Machine-learning estimates, not calculations

{"compound": "monoclinic zirconium(IV) oxide", "space_group": "P2_1/c", "system": "sulfur dopant on an oxygen site complexed with a germanium dopant on a zirconium site", "method": "ML-HSE06", "association energy for Ge(Zr)^-2 + S(O)^0 -> (Ge(Zr)-S(O))^-2 (energy released on pairing) [eV]": 0.67}